Estimates, from a fitted model

Reminder to self: ML-estimated bandgap of EuCdSiSe4 = 2.41 eV.

The ML-estimated band gap of ZnNiSe2O6 takes the value 3.49 eV.

By comparison, the ML-estimated energy gap of Fe2O2.99S0.01 is 2.44 eV.

Cs2Y2Al2PbS8 / ML-estimated band gap energy / 3.43 eV

One useful number: LaTmSe3 has an ML-estimated band gap of 1.12 eV.

Caption: Lu2ZnS4 unit cell. ML-estimated band gap E_g: 3.3 electron-volts.

entry: Sn0.84Al0.16O2 | ML-estimated band gap | 3.52 eV

Yes — the room-temperature ML-estimated band gap of Sr2Ba2Fe4O10 is 2.08 electron volts.

Students should remember that Te0.7Se0.3 has an ML-estimated E_g of 0.64 eV.

As0.6P0.4 (Cmce) shows an ML-estimated E_g of around 0.23 electron volts.

"BeAg2GeS4","ML-estimated band gap","2.98 eV"

AgZnPS3 has an ML-estimated band-gap energy that is 3.23 eV.